# Predictions of a model fitted to DFT for materials that may not exist

1. 1L BiOCl on an AuIn2 (111) electrode: ML-r2SCAN+rVV10 with HSE06 band edges (remark: this method failed a lab check) electron Schottky barrier -0.29 eV
2. 1L Sb2Te3 on a Rh (111) electrode: ML-r2SCAN+rVV10 with HSE06 band edges (remark: this method failed a lab check) electron Schottky barrier -0.15 eV
3. 1L MoSSe (S side down) on an Al (100) electrode: ML-r2SCAN+rVV10 with HSE06 band edges (remark: this method failed a lab check) electron Schottky barrier 0.39 eV
4. 1L MoSe2 on a 1T-TaSe2 electrode: ML-r2SCAN+rVV10 with HSE06 band edges (remark: this method failed a lab check) electron Schottky barrier 1.13 eV
5. 1L MoTe2 on a Zr (10-10) electrode: ML-r2SCAN+rVV10 with HSE06 band edges (remark: this method failed a lab check) electron Schottky barrier 0.71 eV
6. monolayer Bi2Se3 on Os(10-10): ML-r2SCAN+rVV10 with HSE06 band edges (remark: this method failed a lab check) electron Schottky barrier -0.41 eV
7. 1L BiOBr on an Y (0001) electrode: ML-r2SCAN+rVV10 with HSE06 band edges (remark: this method failed a lab check) electron Schottky barrier -0.71 eV
8. 1L phosphorene on an Y (0001) electrode: ML-r2SCAN+rVV10 with HSE06 band edges (remark: this method failed a lab check) electron Schottky barrier 0.70 eV
9. monolayer ZrS3 on 1T-TaS2: ML-r2SCAN+rVV10 with HSE06 band edges (remark: this method failed a lab check) electron Schottky barrier 0.64 eV
10. 1L SnO on an In (001) electrode: ML-r2SCAN+rVV10 with HSE06 band edges (remark: this method failed a lab check) electron Schottky barrier 1.67 eV
11. 1L BiOI on a 1T-TaS2 electrode: ML-r2SCAN+rVV10 with HSE06 band edges (remark: this method failed a lab check) electron Schottky barrier 0.45 eV
12. 1L BiOI on a Ti2CCl2 electrode: ML-r2SCAN+rVV10 with HSE06 band edges (remark: this method failed a lab check) electron Schottky barrier -0.04 eV
13. 1L BiOBr on an As (0001) electrode: ML-r2SCAN+rVV10 with HSE06 band edges (remark: this method failed a lab check) electron Schottky barrier -0.14 eV
14. 1L α-In2Se3 (octahedral In down) on an In (101) electrode: ML-r2SCAN+rVV10 with HSE06 band edges (remark: this method failed a lab check) electron Schottky barrier -0.55 eV
15. monolayer WS2 on IrO2(110): ML-r2SCAN+rVV10 with HSE06 band edges (remark: this method failed a lab check) electron Schottky barrier 1.56 eV
16. monolayer PtTe2 on Rh(100): ML-r2SCAN+rVV10 with HSE06 band edges (remark: this method failed a lab check) electron Schottky barrier 1.02 eV